Estimates, from a fitted model

Datasheet — MnFeNi
ML-estimated C11 ........ 124 gigapascals
Datasheet — Be₂PbO₄
ML-estimated C11 ........ 289 gigapascals
Datasheet — MoRh6.94Sn0.06
ML-estimated C11 ........ 433 gigapascals